Estimates for ideal, clean interfaces

tetragonal W₂B(101) on orthorhombic BaSiN₂(010) by ML-estimated r2SCAN+rVV10 (remark: this method failed a lab check: work of separation) → interfacial work of separation 0.82 J m-2
tetragonal NbPd₃(101) on hexagonal Re(101̄0) by ML-estimated r2SCAN+rVV10 → interfacial work of separation 5.49 J m-2